crystal & symmetry & case & theory & result \\
\hline
Co2TcAs6(131) surface & C222 & - & an ML model of the study of adsorption in HSE06 (starting from r2SCAN's structures) & ΔE_F* (HSE06) -0.3 eV \\
ScPtPb & P-62m & (30-31) surface & ML-RPBE & energy of hydrogen adsorption with the revised Perdew–Burke–Ernzerhof (RPBE) functional -0.4 eV \\